* CuSnO3(10-11) surface [R-3, #148]: ML-r2SCAN+U ionisation energy 6.65 eV
* Th2BCl3(110) surface [Pbcn, #60]: ML-r2SCAN+D4 ionisation energy 3.73 eV
* Zn3Ir6S13(20-3) surface [C2/m, #12]: ML-r2SCAN+rVV10 ionisation energy 5.24 eV
* La3InTe6(100) surface [Pnnm, #58]: ML-r2SCAN+rVV10 ionisation energy 5.06 eV
* Br3VO4(110) surface [P-43n, #218]: ML-DFT-r2SCAN ionisation energy 6.83 eV
* BaMnNpO5(20-1) surface [C2/c, #15]: ML-r2SCAN+U ionisation energy 4.28 eV
* K2Pt3HfS6(0001) surface [R-3m, #166]: ML-r2SCAN+rVV10 ionisation energy 3.19 eV
* CaNbSbO6(010) surface [Pna21, #33]: ML-DFT-r2SCAN ionisation energy 7.22 eV
* C23H15NO [P-1], (001) surface: ML-r2SCAN+rVV10 ionisation energy 4.83 eV
* YMgSb7Te7S3(10-10) surface [P63mc, #186]: ML-r2SCAN+rVV10 ionisation energy 4.93 eV
* Mg2HgZnS4(102) surface [I-42m, #121]: ML-r2SCAN+rVV10 ionisation energy 6.38 eV
* CoTaO4 [I41md], (310) surface: ML-DFT-r2SCAN ionisation energy 6.74 eV
* AgSiSe [R-3m], (0001) surface: ML-DFT-r2SCAN ionisation energy 4.91 eV
* K2CuTlSe4 [Fddd], (001) surface: ML-DFT-r2SCAN ionisation energy 4.27 eV
* LiNi2Fe3O4(BO3)2(100) surface [Pbam, #55]: ML-r2SCAN+U ionisation energy 5.75 eV
* SrCdGe2O6(011) surface [P-1, #2]: ML-DFT-r2SCAN ionisation energy 6.57 eV
* RbYSiO4 [Pnma], (010) surface: ML-DFT-r2SCAN ionisation energy 5.06 eV
* BeCO3 [P4122], (111) surface: ML-DFT-r2SCAN ionisation energy 7.53 eV
* Ge3C2N6(11-23) surface [R-3c, #167]: ML-DFT-r2SCAN ionisation energy 5.83 eV
* Mg3Al7Ge4AsP12(11-1) surface [P1, #1]: ML-r2SCAN+rVV10 ionisation energy 5.37 eV
* (Se6)(Te3Se3) [R3, #146], (3-1-21) surface: ML-r2SCAN+rVV10 ionisation energy 5.29 eV
* Ba3Si3Ge2P8(100) surface [P-43m, #215]: ML-DFT-r2SCAN ionisation energy 4.27 eV
* K6MgBr6Cl2(110) surface [Fm-3m, #225]: ML-DFT-r2SCAN ionisation energy 5.95 eV
* Cs4RbK3H8(01-15) surface [R-3m, #166]: ML-r2SCAN+rVV10 ionisation energy 3.25 eV
* Na3Y2TiSe6(10-11) surface [P-3m1, #164]: ML-DFT-r2SCAN ionisation energy 3.78 eV
* AlC [P63mc], (11-20) surface: ML-DFT-r2SCAN ionisation energy 4.65 eV
* Sr2W3O10(001) surface [C2/m, #12]: ML-DFT-r2SCAN ionisation energy 4.36 eV
* Cu2ReF6(0001) surface [P-3, #147]: ML-r2SCAN+rVV10 ionisation energy 5.26 eV
* GeSn2Se6 [Ibam], (010) surface: ML-r2SCAN+rVV10 ionisation energy 6.08 eV
* Y2Zn2O5(001) surface [C2/m, #12]: ML-r2SCAN+rVV10 ionisation energy 6.08 eV
* Ca2GeTe3(0001) surface [P-3m1, #164]: ML-r2SCAN+rVV10 ionisation energy 5.23 eV
* Pb3TiO6(010) surface [Cc, #9]: ML-DFT-r2SCAN ionisation energy 5.47 eV